Estimates for ideal, clean interfaces

cubic SrHg(100) on a cubic CsCl(110) substrate / ML-r2SCAN+rVV10 (remark: this method failed a lab check: work of separation) / interfacial work of separation 0.34 J/m2
cubic FeNi3(111) on a trigonal Sc2C(01-11) substrate / ML-r2SCAN+rVV10 / interfacial work of separation 3.28 J/m2
P63mc MoN(10-10) on P63/mmc MnBi(10-10) / ML-r2SCAN+rVV10 / interfacial work of separation 1.69 J/m2
Fm-3m Ca(111) on F-43m GaP(111)B / ML-r2SCAN+rVV10 (remark: this method failed a lab check: work of separation) / interfacial work of separation 2.43 J/m2
rhombohedral Ti2O3(0001) on a fcc Cu(100) substrate / ML-r2SCAN+rVV10 / interfacial work of separation 2.01 J/m2
cubic SrPd2(100) on a tetragonal BaTiO3(100) substrate / ML-r2SCAN+rVV10 (remark: this method failed a lab check: work of separation) / interfacial work of separation 1.91 J/m2
hexagonal close-packed Lu(10-10) on a tetragonal Zr3Si(100) substrate / ML-r2SCAN+rVV10 / interfacial work of separation 3.08 J/m2
Cmcm ZrGe2(001) on I4/mmm CaO2(001) / ML-r2SCAN+rVV10 (remark: this method failed a lab check: work of separation) / interfacial work of separation 3.26 J/m2
Fm-3m Ag(111) on P-3m1 Sm2O2S(01-11) / ML-r2SCAN+rVV10 (remark: this method failed a lab check: work of separation) / interfacial work of separation 0.7 J/m2
Pm-3n V3Sn(100) on Im-3m Nb(100) / ML-r2SCAN+rVV10 / interfacial work of separation 4.24 J/m2
Pnnm CuSe2(010) on P63/mcm Mn5Ge3(10-10) / ML-r2SCAN+rVV10 / interfacial work of separation 1.74 J/m2
cubic PbS(100) on an orthorhombic RuAs2(010) substrate / ML-r2SCAN+rVV10 / interfacial work of separation 0.76 J/m2
hexagonal WN(0001) on a monoclinic ZrTe3(001) substrate / ML-r2SCAN+rVV10 / interfacial work of separation 1.59 J/m2
tetragonal Zr2Ni(211) on an orthorhombic RuAs2(010) substrate / ML-r2SCAN+rVV10 (remark: this method failed a lab check: work of separation) / interfacial work of separation 3.29 J/m2
cubic LaMg2(100) on a cubic InP(110) substrate / ML-r2SCAN+rVV10 (remark: this method failed a lab check: work of separation) / interfacial work of separation 2.38 J/m2
monoclinic TaSb2(20-1) on a trigonal MgI2(0001) substrate / ML-r2SCAN+rVV10 (remark: this method failed a lab check: work of separation) / interfacial work of separation 0.18 J/m2
hexagonal Pd2Ge(10-10) on a tetragonal AgYTe2(100) substrate / ML-r2SCAN+rVV10 (remark: this method failed a lab check: work of separation) / interfacial work of separation 1.33 J/m2
calcite-structured CaCO3(10−14)/Pd(001) interface / ML-r2SCAN+rVV10 (remark: this method failed a lab check: a work of adhesion's change between two substrates) / interfacial work of separation 0.77 J/m2
CsCl-type VTc(100) on an orthorhombic ZrSi(111) substrate / ML-r2SCAN+rVV10 / interfacial work of separation 4.27 J/m2
orthorhombic Cu2GeTe3(010) on a stannite-type Cu2CdGeTe4(110) substrate / ML-r2SCAN+rVV10 (remark: this method failed a lab check: work of separation) / interfacial work of separation 0.64 J/m2
P4/mbm Ta3B2(110) on P-6m2 GaSe(0001) / ML-r2SCAN+rVV10 (remark: this method failed a lab check: work of separation) / interfacial work of separation 1.37 J/m2
I4/mcm CoSn2(110) on P63/mmc Mg(10-10) / ML-r2SCAN+rVV10 / interfacial work of separation 1.64 J/m2
P42/mnm MnF2(101) on R-3 ZnSnF6(11-20) / ML-r2SCAN+rVV10 / interfacial work of separation 0.77 J/m2
P-3m1 CaMg2Bi2(0001) on P-3m1 Nd2O2S(0001) / ML-r2SCAN+rVV10 / interfacial work of separation 0.87 J/m2